Values estimated by a neural network (not calculations)

formula; symmetry; theory; m_h* (ab plane) [m0]
NiCsAsO4; R-3; ML-r2SCAN+U; 8.4
Rb3SbSeS3; R3c; ML-r2SCAN+rVV10; 4.7
Ba2La2GeW2O12; R-3m; ML-r2SCAN+U; 2.08
ZrLiCsI6; P-31c; ML-r2SCAN+rVV10; 4.7
Ga4MgAs4Se; R3m; ML-DFT-r2SCAN; 0.37
SrMgC2O6; R-3m; ML-DFT-r2SCAN; 1.59
RbBr; I4/mmm; ML-r2SCAN+rVV10; 2.34
AcCuTeO6; P312; ML-DFT-r2SCAN; 6.4
Sn2TlNaCl6; R3; ML-r2SCAN+rVV10; 1.84
Rb8Th4At7IBr16; P63/m; ML-r2SCAN+rVV10; 4.9
Ca6N2Te3; I4/mmm; ML-r2SCAN+rVV10; 0.79
Cs2KBN2; I4/mmm; ML-DFT-r2SCAN; 2.31
AgBSe2; I-42d; ML-r2SCAN+rVV10; 0.71
Ti4Na8Br21Cl3; P-31m; ML-r2SCAN+rVV10; 3.3
MgRbF3; P6_3/mmc; ML-DFT-r2SCAN; 8.3
Na2Rb3Cs3H8; R-3m; ML-r2SCAN+rVV10; 1.51
Al2BaS4; P4/nbm; ML-r2SCAN+rVV10; 1.48
Zn5Si3Sn2As10; P4_12_12; ML-DFT-r2SCAN; 0.49
ordered Na0.8Rb0.2At; R-3m; ML-r2SCAN+rVV10; 1.29
Cs4OP2; R-3m; ML-r2SCAN+rVV10; 3.12
RbNpO5C; P6_3/mmc; ML-DFT-r2SCAN; 38
CaSO4; I4_1/amd; ML-DFT-r2SCAN; 3.08
ordered Mg0.5Zn0.5F2; I4_1/a; ML-DFT-r2SCAN; 8.6
PuSrNa2F8; I-4m2; ML-DFT-r2SCAN; 15.9
KYMnCl6; P-31c; ML-r2SCAN+rVV10; 13.7
MnFe3(PO4)6; R3; ML-DFT-r2SCAN; 10.6
FeZnCuF6; P4_2nm; ML-r2SCAN+U; 13.9
K2Cd2AsP; P-6m2; ML-r2SCAN+rVV10; 0.245
Al4CdAs4Se; R3m; ML-DFT-r2SCAN; 0.54
ZrMo2S4; P4_122; ML-DFT-r2SCAN; 2.08
Sr2Fr2CsCl7; I4/mmm; ML-r2SCAN+rVV10; 5.0
Co2MgSbO6; R3; ML-r2SCAN+U; 4.8